W8SnBi in P4/mmm, (110) surface by an ML model of the study of adsorption in HSE06 (starting from r²SCAN's structures) => adsorption energy of NH3 by HSE06 -1.0 eV
elpasolite (dipotassium sodium aluminum hexafluoride), (110) facet, from the bulk band edges by ML-DFT-HSE06 => ionization energy 9.9 eV
β-MoTe2 (001) with an anti-ThCr2Si2-type La2BiO2 (101) overlayer by ML-r²SCAN+rVV10 (remark: this method failed a lab check) => work of separation 0.7 J/m²
bilayer Zr5Nb2S4 by ML-r²SCAN+rVV10 (remark: this method failed a lab check) => work of separation 0.46 J/m²
TaVO5 in Pmn21 by ML-DFT-r2SCAN => predicted band gap 2.5 eV
potassium hydride in Fm-3m, substitutional Ba on the K site (Ba_K) by ML-DFT-HSE06 (remark: further charges may be stable) => transition level above valence band (+1/0) 4.2 eV
NaGd2CuS4 in Cmcm by ML-DFT-r2SCAN => bulk modulus 59 GPa
In0.5625Ga0.4375As0.3125P0.6875/GaAs1−xSbx (x = 0.25) heterojunction grown on GaAs(001) by ML-HSE06 with spin–orbit coupling (remark: this method failed a lab check) => hole barrier from the first layer into the second -0.6 eV